Within ML-r2SCAN, Sr4Pd6Pt3WC2O24 in Immm is found to have an interband contribution to ε2 at 1.5 eV of 3.64.
Within ML-r2SCAN, Zr5Ni in P-1 is found to have an interband contribution to ε2 at 1.5 eV of 31.8.
Within ML-r2SCAN, Ca2Ag2In3 in C2/m is found to have an interband contribution to ε2 at 1.5 eV of 24.5.
Y2MoCrC3 in Cm was studied in ML-r2SCAN, where its interband contribution to ε2 at 1.5 eV equals 18.6.
Within ML-r2SCAN, Zr3Ni2Al in P4/mmm is found to have an interband contribution to ε2 at 1.5 eV of 24.5.
Within ML-r2SCAN, MgIr6Si4 in P-6m2 is found to have an interband contribution to ε2 at 1.5 eV of 22.1.
Al3SnB in Cmcm was studied in ML-r2SCAN, where its interband contribution to ε2 at 1.5 eV equals 40.7.
Within ML-r2SCAN+rVV10, Sr2IrGa in R3m is found to have an interband contribution to ε2 at 1.5 eV of 9.5.